Wherever a method is named below, the value is a machine-learned estimate of what it would give, not a calculation or measurement. Some random noise has been added.

The entry for the Cu (111)/MoO2 (010) interface after the addition of 1.4e15 atoms/cm² of O (remark: this method has passed no lab check, and failed one on pairs that react) records the surrogate r2SCAN+rVV10 work of separation as 2.2 J/m^2.
[surrogate r2SCAN+rVV10] The impurity-modified work of separation for In (101) on Ni2Si (210) with 1.0e15 atoms/cm² of Al between them (remark: this method has passed no lab check, and failed one on pairs that react) is 1.4 J/m^2.
Note on an interface holding a sheet density of 6.1e14 H atoms per cm² between NiAl (110) and CoSi (001) (remark: this method has passed no lab check, and failed one on pairs that react): impurity-modified work of separation with surrogate r2SCAN+rVV10 is 2.4 J/m^2.
Property: separation energy per unit area (after relaxation, impurity kept on the side that minimizes the energy); system: the Au (001)/NaF (001) junction incorporating 14.4 atoms/nm² of O (remark: this method failed a lab check: a work of adhesion's change between two substrates); surrogate r2SCAN+rVV10 value: 0.33 J/m^2.
Surrogate DFT (r2SCAN) puts the interfacial work of separation (both surfaces relaxed, impurity retained by the one that binds it more strongly) for the Ga (010)-on-BeO (11-20) interface carrying 5.9e14 atoms/cm² of O (remark: not checked against measurements) at about 1.1 J/m^2.
What does surrogate DFT (r2SCAN) give for the work of separation (relaxed separated slabs minus the joined interface, per unit area, with the impurity on its preferred side) of a layer of Sn (100) on a substrate of AlF3 (01-12) with an amount of Mn equivalent to 2/3 ML sandwiched between them (remark: not checked against measurements)? 0.15 J/m^2.
Our surrogate r2SCAN+rVV10 estimate of the work of separation after relaxation for Al3Sc (111) on Zr-terminated ZrB2 (0001) with an amount of B equivalent to 0.88 ML where the two meet (remark: this method has passed no lab check, and failed one on pairs that react) is about 3.6 J/m^2.
Turning to Mo (110)/Ta3N5 (110) with 0.12 ML of F between film and substrate (remark: this method failed its lab check), the surrogate r2SCAN+rVV10 work of separation amounts to 2.27 J/m^2.
For the interfacial work of separation (both surfaces relaxed, impurity retained by the one that binds it more strongly) for the interface between Al (001) and MgB2 (10-11) containing F at a dose of 1.0e15 cm^-2 (remark: this method has passed no lab check, and failed one on pairs that react), the surrogate r2SCAN+rVV10 value is 1.0 J/m^2.
